## tetragonal CdRa₂Te₂F₂ in No. 115
ML-r2SCAN+rVV10 shifted to the HSE06 gap results
real refractive index (589 nm): 2.5

## trigonal NbNaSeO₆ in No. 149
ML-r2SCAN shifted to the HSE06 gap results
real refractive index (589 nm): 2.0

## triclinic SrAl₂Se₄O₁₂ in No. 1
ML-r2SCAN shifted to the HSE06 gap results
real refractive index (589 nm): 1.8

## C8H24F6S2Tc in R-3
ML-r2SCAN+rVV10 shifted to the HSE06 gap results
real refractive index (589 nm): 1.6

## rhombohedral BiMg₄AsI₂ in No. 160
ML-r2SCAN+rVV10 shifted to the HSE06 gap results
real refractive index (589 nm): 2.8

## monoclinic In₇Nb₂Cs₆Sb₁₁ in No. 11
ML-r2SCAN shifted to the HSE06 gap + SOC results
real refractive index (589 nm): 3.4

## tetragonal ReNa₂Cl₅F in No. 107
ML-r2SCAN+rVV10 shifted to the HSE06 gap results
real refractive index (589 nm): 1.8

## orthorhombic InZnHoSe₃ in No. 63
ML-r2SCAN+rVV10 shifted to the HSE06 gap results
real refractive index (589 nm): 3.1

## orthorhombic CrMg₁₄CaO₁₆ in No. 47
ML-r2SCAN+U shifted to the HSE06 gap results
real refractive index (589 nm): 1.8

## orthorhombic UBiCsS₅ in No. 63
ML-r2SCAN+rVV10 shifted to the HSE06 gap results
real refractive index (589 nm): 2.8

## BaCo(PO4)2 in R-3
ML-r2SCAN+U shifted to the HSE06 gap results
real refractive index (589 nm): 2.4

## orthorhombic TlCsGeSeS₂ in No. 25
ML-r2SCAN+rVV10 shifted to the HSE06 gap results
real refractive index (589 nm): 2.5

## Rb2PrCl6 in C2/m
ML-r2SCAN+U shifted to the HSE06 gap results
real refractive index (589 nm): 1.7

## RbMg2Ca2As3 in R-3m
ML-r2SCAN+rVV10 shifted to the HSE06 gap results
real refractive index (589 nm): 3.0

## monoclinic Zn₂K₄Rb₂S₅ in No. 12
ML-r2SCAN shifted to the HSE06 gap results
real refractive index (589 nm): 2.0

## TlTaBr3Cl3 in C2/c
ML-r2SCAN+rVV10 shifted to the HSE06 gap results
real refractive index (589 nm): 2.3

## monoclinic YbLiI₄ in No. 12
ML-r2SCAN shifted to the HSE06 gap + SOC results
real refractive index (589 nm): 2.1

## monoclinic PaNa₂LiSe₄ in No. 10
ML-r2SCAN+rVV10 shifted to the HSE06 gap results
real refractive index (589 nm): 2.7

## trigonal Pu₂H₂Br₃I in No. 156
ML-r2SCAN+rVV10 shifted to the HSE06 gap results
real refractive index (589 nm): 2.1

## triclinic B₂P₂H₁₀ in No. 1
ML-r2SCAN shifted to the HSE06 gap results
real refractive index (589 nm): 1.7

## orthorhombic MgRb₂CsCl₅ in No. 71
ML-r2SCAN+rVV10 shifted to the HSE06 gap results
real refractive index (589 nm): 1.6

## triclinic FeY₆At₁₀ in No. 2
ML-r2SCAN+rVV10 shifted to the HSE06 gap results
real refractive index (589 nm): 2.8

## triclinic C₆H₃O₂NCl₂ in No. 2
ML-r2SCAN+rVV10 shifted to the HSE06 gap results
real refractive index (589 nm): 2.0

## orthorhombic PdRbO₂ in No. 63
ML-r2SCAN shifted to the HSE06 gap results
real refractive index (589 nm): 2.0